{"formula": "CaPt4In6", "sg": "P-6m2, #187", "case": "(0001) facet", "xc": "ML-DFT-r2SCAN", "surface formation energy [J/m^2]": 0.93}
{"formula": "Zr2Ga", "sg": "P63/mmc, #194", "case": "(21-30) facet", "xc": "ML-DFT-r2SCAN", "surface formation energy [J/m^2]": 1.79}